Estimated by a model fitted to DFT

Calculations on F on O's site next to Na on Hf's site in monoclinic HfO2 in P21/c with ML-HSE06 yield a pair binding energy for F_O⁺¹ + Na_Hf⁻³ ⇌ (F_O–Na_Hf)⁻² (positive = bound) of 1.41 eV.